The following values are all machine-learning estimates of the named functional's results, rather than calculations or measurements. Some random noise has been added.

If ML-predicted r²SCAN is used for Ga at a site normally held by Si at the boundary between SiGe(001) and a film of Lu (remark: an idealized interface), the resulting best-site segregation energy is -0.2 eV.
The short answer is that the ML-predicted r²SCAN bulk-to-interface transfer energy (dopant energy at the best interface site minus that in the semiconductor) for the Zn interstitial at the interface of NbPtSi (relaxed from COD 1522281) on Si(001) (remark: an idealized interface) is -1.7 eV.
We report the ML-predicted r²SCAN interfacial dopant segregation energy for a single Sb atom replacing Si at the junction of NiSi2 and SiGe(110) (remark: an idealized interface) as -0.4 eV.
Within the ML-predicted r²SCAN approximation, the segregation energy for an extra Sc atom between lattice sites where IrO2 (rutile type) meets Si(110) (remark: an idealized interface) takes the value about -3.44 eV.
In ML-predicted r²SCAN, the interface segregation energy associated with an extra Hf atom between lattice sites placed at the BaSi-on-Si(001) interface (remark: an idealized interface) is -1.57 eV.
